Please note that all values here are machine-learned estimates of the indicated method's results, not actual calculations or measurements. Some random noise has been added.

The pair binding energy obtained with ML-predicted HSE06 for substitutional Sb on the Te site in the first coordination shell of the Mo monovacancy in monolayer MoTe2 (remark: all defects neutral) is about 0.9 eV.
As for CuZn(110) in contact with Zr-ended 211 MAX-type Zr2SnC(0001) across an interface containing B at a coverage of 0.19 ML (remark: not checked against measurements), the relaxed adhesion energy (work per area to split the interface, minimized over which surface keeps the impurity) with ML-predicted r2SCAN comes out at 3.7 J/m².
Q: What is the ML-predicted HSE06 total binding energy for a dopant-vacancy complex of composition In2NV in silicon (remark: all defects neutral)? A: 5.72 eV.
Property: pair binding energy (energy of the isolated neutral defects minus that of the neutral pair); system: Al substituting for Ge paired with a substitutional Cr atom at nearest-neighbour distance in Ge (Fd-3m); ML-predicted HSE06 value: 0.04 eV.
In ML-predicted HSE06, the binding energy associated with Pd occupying one Zn site and the Co-on-Zn substitution on neighbouring sites in zinc-blende ZnTe (remark: all defects neutral) is 0.7 eV.
For the Hf-on-Ga substitution with the B_i defect as its nearest neighbour in zinc-blende GaP, the ML-predicted HSE06 binding energy (cost of moving the two defects far apart, all species neutral) is 1.17 eV.
For the dopant segregation energy (positive if the dopant prefers the semiconductor interior to every interface site) of the Sn_Si substitutional defect at the junction of amorphous Ta0.6Si0.4O2.3 and Si(001) (remark: an idealized interface; a learned potential made the glass), ML-predicted r2SCAN yields -0.3 eV.
The value we adopt for the ML-predicted HSE06 defect-defect binding energy of the nearest-neighbour pair of Ta at an interstitial site and an interstitial S atom in wurtzite BeO (remark: all defects neutral) is 5.5 eV.
